LiAl2Ga4AgO10 (P-6m2) was studied in ML-DFT-r2SCAN, where its static dielectric constant equals 10.3.